Estimates, from a fitted model

# ML-estimated mean atomic volume [Å³]; ML-estimated thermal conductivity κ [W m⁻¹ K⁻¹]; ML-estimated polycrystalline bulk modulus [GPa]; ML-estimated θ_D [kelvin]
FeReB | 10.14, 20.9, 322, 497
Na$_2$B$_2$ | 18.06, 24.7, 33.7, 445
CaMnIrS$_6$ | 19.28, 4.48, 70, 312
CdHg(OCN)$_4$ | 14.76, 1.67, 24.1, 211
Sr3SmNb3O12 | 13.63, 1.09, 125, 431
SrTiAs8Pb3O20 | 15.79, 1.22, 38.8, 266
CdNSb | 21.5, 11.1, 56, 212
Li$_3$InP$_2$ (P2$_1$/c, No. 14) | 17.62, 4.75, 44.7, 434
Sb7Re3 | 21.9, 5.6, 126, 288
CsErBr$_4$ | 36.9, 0.55, 13.7, 123
Li2IrW3O12 | 11.09, 2.86, 101, 356
BaSc$_2$S$_4$ (Pnma, No. 62) | 22.8, 2.01, 71, 345
GaAgSb4O12 | 12.15, 5.9, 161, 462
MnSnGa | 18.36, 7.7, 62, 269
Ba3PrTa2O9 (P63/mmc) | 15.70, 1.49, 117, 347
BaIr3O3 | 14.46, 6.1, 172, 271
SrGe$_2$C$_{10}$O$_{10}$ (P2$_1$/c, No. 14) | 15.89, 3.22, 22.5, 298
YB$_2$Os$_2$ (Fddd, No. 70) | 14.32, 21.6, 215, 336
SrWON2 | 13.00, 5.5, 151, 405
AsBr₃F₆ | 20.2, 1.12, 10.6, 149
Si$_{0.4}$Al$_{0.6}$Ni$_3$ (Pm$\bar{3}$m, No. 221) | 11.14, 20.1, 190, 490
La$_6$ReO$_{12}$ | 15.66, 2.18, 124, 369
LiLaH$_4$P$_2$CO$_7$ | 11.09, 2.00, 43.7, 392
Y$_4$Cd$_2$SiI$_5$H$_{15}$ | 17.81, 1.01, 23.1, 205